Estimated by a model fitted to DFT

ML-predicted HSE06 run on hexagonal GaN, interstitial C next to interstitial Li finished: energy lowering upon pairing, C_i(-1) + Li_i(+1) + e⁻ → C_i–Li_i(-1) = 1.34 eV
ML-predicted HSE06 run on 4H-SiC, Te occupying one C site adjacent to substitutional B on the C site finished: stabilization energy of the pair in B_C(-1) + Te_C(+2) → B_C–Te_C(+1) = 1.1 eV
ML-estimated HSE06 run on Si (space group Fd-3m), vacancy-mediated Br diffusion, diamond-cubic, on Si's site, paired with a vacancy of Si, charge -1 finished: kinetic barrier to long-range diffusion = 1.75 eV
ML-r2SCAN run on HfO2 (space group P21/c), migration of interstitial Pd, monoclinic, charge +4 finished: rate-limiting migration barrier = 3.59 eV
ML-predicted HSE06 run on monoclinic ZrO2 (space group P21/c), one N atom in place of a host O atom next to Fe at a site normally held by Zr finished: energy lowering upon pairing, Fe_Zr(0) + N_O(+4) → Fe_Zr–N_O(+4) = 1.61 eV
ML-predicted HSE06 run on theta-Al2O3 (space group C2/m), As_O-Te_O pair finished: binding energy (positive if they attract) (between neutral defects) = 0.78 eV